Surrogate-model predictions

[ML-predicted HSE06] Hf0.5Zr0.5O2 in hafnia's polar orthorhombic form, with Hf and Zr in alternate (001) planes, single Zr vacancy and Sr at a site normally held by Hf side by side (remark: shallow levels aren't counted): 0/-2 ionization level above the VBM = 1.47 eV
[surrogate HSE06] monoclinic HfO2, first-neighbour pair formed by Ni substituting for Hf and one Sn atom in place of a host Hf atom (remark: shallow levels aren't counted): ε(-1/-2) − E_V = 1.69 eV
[ML-HSE06] ZB GaAs, first-neighbour pair formed by the Fe interstitial and an empty Ga lattice site (remark: shallow levels aren't counted): ε(-1/-2) referenced to the valence band edge = 0.6 eV
[ML-HSE06] α-Al2O3, N_O-Co_i complex (remark: shallow levels aren't counted): (+3/+2) level measured from the valence band maximum = 0.49 eV
[estimated HSE06] β-Si3N4, interstitial N next to interstitial O (remark: shallow levels aren't counted): position of the -1/-2 level above the VBM = 3.48 eV
[ML-HSE06] ZnTe (space group F-43m), complex of an I_Te substitution and a beryllium interstitial (remark: shallow levels aren't counted): transition level for +3/+1 relative to the VBM = 0.87 eV
[ML-HSE06] α-quartz SiO2, B atom occupying a Si site next to Re replacing a Si atom (remark: shallow levels aren't counted): E(+2/+1) − E_VBM = 1.52 eV
[ML-HSE06] α-CaF2, Cl on F's site next to Zr on Ca's site (remark: shallow levels aren't counted): position of the +2/+1 level above the VBM = 6.63 eV
[ML-predicted HSE06] β-Ga2O3, Ga atom at an interstitial site beside a Ga atom at an interstitial site (remark: shallow levels aren't counted): +2/0 level relative to the VBM = 4.02 eV
[surrogate HSE06] monoclinic ZrO2, nearest-neighbor pair of S substituting for O and Nb substituting for Zr (remark: shallow levels aren't counted): transition level above valence band (+5/+3) = 1.28 eV
[estimated HSE06] zinc-blende InP (space group F-43m), Ga_P-Se_P pair (remark: shallow levels aren't counted): +1/0 level, VBM-referenced = 0.6 eV
[estimated HSE06] InGaZnO4 (space group P2/m), complex of Li occupying one In site and substitutional B on the In site at nearest-neighbour separation, an ordered alloy (remark: shallow levels aren't counted): thermodynamic -1/-2 level above the valence band = 1.39 eV
[surrogate HSE06] C (space group Fd-3m), Be at a site normally held by C immediately neighbouring one Cr atom in an interstitial position (remark: shallow levels aren't counted): E(+1/0) − E_VBM = 1.75 eV
[ML-predicted HSE06] 2H-WS2 (space group P63/mmc), Ga on W's site next to K on W's site (remark: shallow levels aren't counted): energy of the -1/-2 transition above the valence band top = 0.66 eV
[ML-estimated HSE06] 2H-WSe2, Ca_W substitutional defect paired with a single La atom replacing W at nearest-neighbour distance (remark: shallow levels aren't counted): E(0/-1) − E_VBM = 0.56 eV
[ML-estimated HSE06] diamond cubic Si, substitutional Ge on the Si site adjacent to a single Pt atom replacing Si (remark: shallow levels aren't counted): energy of the 0/-1 transition above the valence band top = 0.93 eV